Machine-learning estimates, not calculations

Compound & Functional & Remark & Result \\
\hline
tetragonal Hf$_{2}$Ge(101) deposited on hexagonal MoSe$_{2}$(0001) & surrogate r²SCAN+rVV10 & this method failed a lab check: work of separation & work of interfacial separation 0.75 J m-2 \\
Pm-3m ZrRh3(110) on Fm-3m NiSi2(110) & surrogate r²SCAN+rVV10 & - & work of interfacial separation 4.47 J m-2 \\
hexagonal AuSn(10$\bar{1}$0) deposited on orthorhombic AlO$_{2}$H(100) & surrogate r²SCAN+rVV10 & this method failed a lab check: work of separation & work of interfacial separation 0.38 J m-2 \\
CuZn(110)/layered boron nitride-type BN(0001) & surrogate r²SCAN+rVV10 & this method failed its lab check & work of separation (WoS) 0.37 J m-2 \\
P4/mmm FePd(101) on I4/m Ga2Te5(100) & surrogate r²SCAN+rVV10 & this method failed a lab check: work of separation & work of interfacial separation 1.45 J m-2 \\
Pm-3m LaB6(111) on I4/mmm In(101) & surrogate r²SCAN+rVV10 & - & work of interfacial separation 1.04 J m-2 \\
monoclinic Nb$_{6}$C$_{5}$(021) deposited on hexagonal NbSe$_{2}$(0001) & surrogate r²SCAN+rVV10 & - & work of interfacial separation 1.61 J m-2 \\
cubic TiIr$_{3}$(110) deposited on tetragonal MoSi$_{2}$(001) & surrogate r²SCAN+rVV10 & - & work of interfacial separation 5.29 J m-2 \\